Estimates for ideal, clean interfaces

crystal & method & remark & W$_{sep}$ [J/m^2] \\
\hline
Ge (111)/Ba$_{2}$HfS$_{4}$ (001) stack & estimated r²SCAN+rVV10 & - & 0.77 \\
Zr (10$\bar{1}$0)/SnO$_{2}$ (110) stack & estimated r²SCAN+rVV10 & this method failed a lab check: work of separation & 3.61 \\
I4/mmm NbGa3(001) on Fm-3m LaP(100) & estimated r²SCAN+rVV10 & this method failed a lab check: work of separation & 1.6 \\
I41/amd YSi2(103) on C2/c Ta2O5(110) & estimated r²SCAN+rVV10 & this method failed a lab check: work of separation & 1.1 \\
Ta$_{2}$AlC (0001)/SrGa$_{2}$Te$_{4}$ (010) stack & estimated r²SCAN+rVV10 & this method failed a lab check: work of separation & 1.45 \\
CdBr$_{2}$ (0001) [4H polytype]/BiCuS$_{2}$ (100) stack & estimated r²SCAN+rVV10 & - & 0.27 \\
NbIr$_{3}$ (111)/ZnSiO$_{3}$ (100) stack & estimated r²SCAN+rVV10 & this method failed a lab check: work of separation & 2.07 \\
TiTc (110)/Nb$_{2}$B$_{3}$ (010) stack & estimated r²SCAN+rVV10 & - & 4.4 \\